All results below come from a machine-learned surrogate that estimates what the named method would give; none is a calculation or measurement. Some random noise has been added.

With exchange and correlation described by ML-predicted HSE06, the binding energy for Pt at an interstitial site and the Cl_i defect in adjacent positions in the bulk 2H-WSe2 lattice (remark: all defects neutral) is about 0.9 eV.
Method: ML-predicted HSE06; property: defect-pair binding energy (all species neutral, positive for attraction); structure: C substituting for N immediately neighbouring an interstitial Mo atom in BN (F-43m); value: 4.5 eV.
With exchange and correlation described by ML-predicted HSE06, the defect binding energy (pair and separate parts all uncharged, positive means bound) for the nearest-neighbour configuration of Mn at a site normally held by In and As substituting for In in InP (F-43m) is 0.84 eV.
In ML-predicted HSE06, the pair stabilization energy (energy saved by combining two neutral defects into a neutral complex) associated with the Se_O substitutional defect and the Ni-on-Y substitution side by side in Y2O3 (Ia-3) is 2.44 eV.
